Machine-learning estimates, not calculations

Q: What does estimated r2SCAN+rVV10 give for a film of body-centered cubic W(110) on tetragonal InGaP2(100) [zincblende (110)] (remark: this method failed a lab check: work of separation)?
A: The ideal work of separation is 3.12 J/m².

Q: What does estimated r2SCAN+rVV10 give for a film of rhombohedral La4Ti3O12(0001) on rhombohedral IrF3(0001)?
A: The ideal work of separation is 2.14 J/m².

Task: estimate the estimated r2SCAN+rVV10 result for a film of orthorhombic NiSi(011) on tetragonal Ba2HfS4(001) (remark: this method failed a lab check: work of separation).
Answer: ideal work of separation 1.15 J/m²

Task: estimate the estimated r2SCAN+rVV10 result for Cu3Au(111) on HfO2(110) (polar orthorhombic hafnia structure) (remark: this method failed a lab check: a work of adhesion's change between two substrates).
Answer: ideal work of separation 1.32 J/m²